Machine-learning estimates for real and hypothetical materials (not simulated directly).

compound & symmetry & theory & effective mass of electrons [mₑ] \\
\hline
Cu2 Ge1 Mn1 Se4 & Pna2$_1$ & ML-HSE06+SOC & 0.202 \\
Ac1 O12 Sb2 Sn2 Y1 & P2$_1$/c & ML-r²SCAN & 0.39 \\
Fe1 O5 V1 Y1 & P4/mbm & ML-r2SCAN+U & 3.8 \\
Ca1 N6 Pu2 Sr3 & C2/m & ML-r²SCAN & 4.0 \\
Ge2SiN4 & P21/m & ML-r²SCAN & 0.33 \\
C1 Ca3 F1 N3 & C2/c & ML-r²SCAN & 0.79 \\
C9H12ClCuI5O6 & P-1 & ML-r2SCAN+rVV10 & 15.9 \\
O8 Pt1 Se2 Sn1 & R$\bar{3}$ & ML-r2SCAN+U & 1.21 \\
Bi2SnTe4 & R-3m & ML-r2SCAN+rVV10 & 0.191 \\
Mg14 O16 V1 Zn1 & P4/mmm & ML-r2SCAN+U+rVV10 & 0.36 \\
Al1 Au1 O3 & C2/m & ML-r2SCAN+U & 1.06 \\
I3 K1 O13 V2 & Ima2 & ML-r²SCAN & 4.1 \\
H$_{23}$Ru$_2$C$_{31}$N$_7$Cl$_2$O$_5$ & P$\bar{1}$ & ML-r2SCAN+rVV10 & 8.9 \\
C$_6$H$_9$ICo$_2$O$_6$P$_2$ & P$\bar{1}$ & ML-r2SCAN+rVV10 & 31 \\
Al3 As1 Ge2 Mg3 O14 & P321 & ML-HSE06 with spin-orbit coupling where it matters, over all directions & 0.45 \\
Ag4 O3 Rb2 & C2/m & ML-r²SCAN & 0.93 \\